orthorhombic BeCr₂N₃ (space group Cmc2₁, #36) | ML-r²SCAN | modulus of rigidity: 97 GPa
Ba2Mn(OH)6 (space group P21/c) | ML-r2SCAN+U, with HSE06's ε∞ | static dielectric constant κ: 14.4
(100)-oriented monoclinic La₂RhPd surface (space group P2₁/m, #11) | ML-PBEsol | γ_surf: 0.88 J m⁻²
orthorhombic NiTeO₄ (space group Cmcm, #63), neutral O vacancy, O-rich | ML-r²SCAN | defect formation enthalpy ΔHf: 1.60 eV
amorphous Ge₀.₄₅Te₀.₃₅Se₀.₂ | ML-r2SCAN+D3 (remark: a learned potential made the glass) | estimated Eg (without band tails): 1.10 eV
(310)-oriented tetragonal MgSc₄N₄ surface (space group I4/m, #87) | an ML model of the study of adsorption in HSE06+D4 (starting from r2SCAN's structures) | adsorption energy ΔE_H calculated with HSE06+D4: -1.04 eV
Sr2Ni4CuSi3 (space group P2/c) | ML-r²SCAN | ħω_p: 3.69 eV
Al2TeO6 (space group P42/mnm), (101) surface, from the bulk band edges | ML-r²SCAN | VBM depth below vacuum: 7.38 eV
orthorhombic RaCaMgAsP (space group Cmc2₁, #36) | ML-r2SCAN and r2SCAN+rVV10 | static dielectric constant κ: 15.5
(221)-oriented orthorhombic BiCd₂VO₆ surface (space group Cmcm, #63), from the bulk band edges | ML-HSE06 | VBM depth below vacuum: 7.31 eV
rhombohedral CeTl₅SiTeSe₃S₄ (space group R3m, #160) | ML-r²SCAN | ε_elec from r2SCAN: 8.4
monoclinic AgTmS₂ (space group Pc, #7), native Tm interstitial, in the growth that favours it most | ML-r2SCAN with HSE06 band edges (remark: further charges may be stable) | midgap formation energy: 3.78 eV
(10-14)-oriented rhombohedral SrPaBi₂ surface (space group R-3m, #166) | ML-r²SCAN | VBM depth below vacuum: 3.84 eV
In(101) on HfGeO4(112) (scheelite structure) | ML-r2SCAN+rVV10 with HSE06 band edges | electron barrier height: 2.71 eV
Ga₀.₅₆₂₅Al₀.₄₃₇₅As/Ge heterojunction, strained to GaP (110) | ML-HSE06+SOC (remark: this method failed a lab check) | CBO (second layer − the first layer): -0.11 eV
VP4 on c-BN(110) | ML-r2SCAN with HSE06 band edges (remark: this method failed a lab check) | electron barrier height: 2.89 eV
SbLuTeSe2 (space group P21/c) | ML-GW (G0W0 from r2SCAN) | estimated bandgap: 1.49 eV
Cs3Rh3Au7 (space group P-3) | ML-r²SCAN | ħω_p: 2.43 eV
orthorhombic Dy₂ZnS₄ (space group Pnma, #62), Tc-on-Dy substitution | ML-DD-RSH-CAM (remark: further charges may be stable; 4f levels left out) | (+/0) CTL above the VBM: 1.12 eV
diamond(001) covered by Ta₅Si₃ | ML-r2SCAN with HSE06 band edges (remark: this method failed a lab check) | electron barrier height: 4.17 eV
amorphous Si₀.₆₁P₀.₃₃Y₀.₀₆O₂.₁₄ | ML-r2SCAN+rVV10 (remark: a learned potential made the glass) | E: 60 GPa
YNb2O5N (space group P21), (001) surface | ML-r²SCAN | VBM depth below vacuum: 6.71 eV
amorphous As74Ta26 oxide | ML-r²SCAN (remark: a learned potential made the glass) | low-frequency dielectric constant: 12.3
86.4SiO2-7.4Y2O3-6.2Al2O3 glass (mol%) | ML-HSE06 (remark: a learned potential made the glass) | estimated bandgap with tail states: 5.97 eV
Sr3VP3O (space group Pnma) | ML-r2SCAN+rVV10 | CBM effective mass: 1.74 m₀
rhombohedral SrMnO₃ (space group R-3m, #166) | ML-r2SCAN+U | average linear thermal expansivity at T = 300 K: 10.8 ×10⁻⁶ K⁻¹
trigonal BaAgInF₆ (space group P312, #149), neutral Ag vacancy, Ag-rich | ML-r²SCAN | defect formation enthalpy ΔHf: 1.26 eV
amorphous Te₀.₄₅Nb₀.₃₃Ge₀.₁₄Se₀.₀₈ | ML-r²SCAN (remark: a learned potential made the glass) | low-frequency dielectric constant: 19.1
Pa-3 CuS2(100) on P63mc ZnO(11-20) | ML-r2SCAN+rVV10 with HSE06 band edges (remark: this method failed a lab check) | electron barrier height: 0.99 eV
CaCoSi3 (space group I4mm) | ML-r²SCAN | average linear thermal expansivity at T = 300 K: 11.4 ×10⁻⁶ K⁻¹
tetragonal BiVO₄ (space group I4₁/a, #88), native vanadium interstitial | ML-DD-RSH-CAM (remark: further charges may be stable) | (0/-) CTL above the VBM: 2.78 eV
fcc Ge(111) covered by monoclinic NbTe₂(20-1) | ML-r2SCAN+rVV10 (remark: this method failed a lab check) | separation work: 0.79 J m⁻²